Machine-learning estimates, not calculations

ML-estimated r2SCAN+rVV10 gives tetragonal HfSiS(001) grown on rock-salt sodium hydride (100) (remark: this method failed a lab check: work of separation) a work of separation per unit area of 0.33 J/m^2.

ML-estimated r2SCAN+rVV10 gives Sb(0001) on Nb2C(01−11) (anti-CdI2 structure) (remark: this method has passed no lab check, and failed one on pairs that react) an interface separation energy of 1.54 J/m^2.